Formula & Symmetry & System & Functional & Remark & Result \\
\hline
strontium indium copper antimonide Sr$_{2}$In$_{2}$CuSb$_{2}$ & P6$_{3}$/mmc & (10-12)-oriented surface & ML-r2SCAN+rVV10 & - & surface energy 0.70 J/m² \\
potassium tetratitanate & Immm & - & ML-r2SCANh & without LO-TO splitting & highest zone-center phonon 952 cm⁻¹ \\
Cu$_{2}$ZnGeTe$_{3}$S & Cm & Ar in an interstitial position (Ar$_\text{i}$) & an ML model of the study of a defect (r2SCAN+rVV10, against HSE06's band edges) & further charges may be stable & defect's formation energy in mid-gap, under the growth that favours it 2.96 eV \\
HfTi$_{6}$Sn$_{6}$ intermetallic & P6/mmm & - & ML-DFT (r2SCAN) & - & formation energy -0.39 eV per atom \\
La$_{2}$O$_{2}$S(0001) grown on Hf$_{2}$S(10-10) & - & - & ML-r2SCAN+rVV10 & this method failed a lab check & work of separation 1.50 J/m² \\
InGa2MoPO10 & P1 & - & ML-DFT (r2SCAN) & - & hole mass 7.2 m_e \\
InCoNi3Rh4 & Pca21 & - & ML-hybrid DFT (HSE06) & - & predicted band gap 0.00 eV \\
amorphous As$_{19}$Ge$_{11}$Se$_{70}$ & - & - & an ML model of a learned potential & - & density 4.08 g/cm³ \\
BiNiO(AsO$_{4}$) & P-1 & - & ML-r2SCAN+U & - & predicted band gap 3.57 eV \\
ruthenium & P6$_{3}$/mmc & dilute-limit Ge incorporation & ML-DFT (r2SCAN) & - & heat of solution from its element 0.22 eV \\
Hf & P63/mmc & dilute Se solute & ML-DFT (r2SCAN) & - & heat of solution from its element -0.31 eV \\
MgCr2In2SnS8 & Imma & - & ML-r2SCAN+rVV10 & - & hole mass 1.63 m_e \\
Zn$_{4}$OSe$_{3}$ & P-43m & - & ML-r2SCAN+rVV10 & - & mean linear thermal expansion at 300 K 7.0 ppm/K \\
Rb$_{2}$Li$_{4}$CdSi$_{4}$O$_{12}$ & P2$_{1}$/c & temp. 300 K & ML-DFT (r2SCAN) & - & isotopically pure lattice thermal conductivity 1.70 W/(m K) \\
amorphous SiO$_{2}$/HfO$_{2}$ with a dipole layer of Bi oxide (3.6×10¹⁴ cations/cm²) & - & - & ML-DFT (r2SCAN) & a learned potential made the glass; this method failed a lab check; the HfO2 is largely crystalline & threshold shift -0.719 V \\
Hf$_{5}$Si$_{3}$/Si(100), with Pt segregation & - & - & ML-r2SCAN with HSE06 band edges & this method failed a lab check & electron barrier 0.43 eV \\
GeSn$_{4}$O$_{10}$ & P-1 & (-112)-oriented surface, from the bulk band edges & ML-DFT (r2SCAN) & - & ionization energy 8.13 eV \\
In0.5Al0.5Sb/InAs0.25P0.5Sb0.25 on InAs(110) & - & - & ML-HSE06 + SOC & this method failed a lab check & hole barrier from the first layer into the second 0.54 eV \\
IrGe & Pnma & neutral Ge vacancy, Ge-rich & ML-DFT (r2SCAN) & - & formation energy 2.75 eV \\
amorphous Si$_{0.62}$Al$_{0.3}$Ti$_{0.08}$O$_{x}$N$_{y}$ (N/(N+O) = 0.12) & - & - & ML-DFT (r2SCAN) & a learned potential made the glass & formation energy -2.71 eV/atom \\
Sn$_{4}$P$_{3}$Se & Cmmm & - & ML-DFT (r2SCAN) & - & phonon-limited resistivity at 300 K 16.0 μΩ cm \\
amorphous Si$_{0.94}$Sc$_{0.06}$O$_{x}$N$_{y}$ (N/(N+O) = 0.13) & - & - & ML-r2SCAN+rVV10 & a learned potential made the glass & density 2.41 g/cm³ \\
C$_{11}$H$_{12}$O$_{5}$N$_{2}$ & P1 & - & ML-r2SCAN+rVV10 & - & formation energy -0.35 eV per atom \\
SiH4 & C2/c & - & ML-r2SCAN+rVV10 & - & hole mass 2.56 m_e \\